Values estimated by a neural network for known or invented materials (not simulated directly):

With ML-r²SCAN with hybrid band edges, we obtain for the interface between HfO1.22N0.52 and 4H-SiC (remark: a learned potential made the glass; this method failed a lab check) a conduction band offset (CBO, Hf1O1.22N0.52 relative to 4H-SiC) of 0.16 eV.